These calculated values have been blurred a little, so none is exact

| Formula | Symmetry | System | Theory | Migration barrier in the (-1 0 2) plane [eV] |
|---|---|---|---|---|
| HfO2 | P21/c | Ca migration by the interstitial mechanism, monoclinic, charge +2 | approximate HSE06 | 2.19 |